# Estimates from a network trained on simulations (not first-principles results)

Formula, Symmetry, System, Theory, Remark, Result
film of Hf (0001) on X2 oxyorthosilicate-type Y2SiO5 (001), -, -, ML-r²SCAN+rVV10, this method failed a lab check, separation work 1.65 J/m2
Ba7Ga6Hf3O10Te22, "Ibam, no. 72", -, ML-hybrid DFT (HSE06), -, estimated band gap 1.15 eV
BiScTe3, "R3m, no. 160", -, ML-HSE06+D3, -, formation energy per atom -0.82 eV per atom
CaPd2(105) surface, "I41/amd, no. 141", -, ML-DFT (r2SCAN), -, surface energy 1.13 J/m2
amorphous Al54As46 oxide, -, -, an ML model of a learned potential, -, density ρ 3.28 g/cm3
SrSiN2, P21/c, S on N's site, ML-r²SCAN with HSE06 band edges, further charges may be stable, (0/+1) defect level above the top of the valence band 3.20 eV
"ZnSe1−xTex (x = 0.375)/InAs1−xPx (x = 0.75) heterojunction, coherently strained to (001)-oriented In0.125Al0.875Sb", -, -, ML-HSE06 + spin-orbit coupling, this method failed a lab check, valence band discontinuity ΔEv (positive if higher in ZnSe0.625Te0.375) -0.07 eV
CdNp2O9Tl3, "P-3m1, no. 164", V_Tl center, ML-r²SCAN with HSE06 band edges, further charges may be stable, (0/+1) defect level above the top of the valence band 0.42 eV